ML estimates for possibly hypothetical materials (not calculations).

Calculations on hexagonal Hf5Si3 (0001)/cubic HfO2 (111) with ML-r2SCAN+rVV10 with HSE06 band edges (remark: this method failed a lab check) yield an EF − Ev at the interface of 4.36 eV.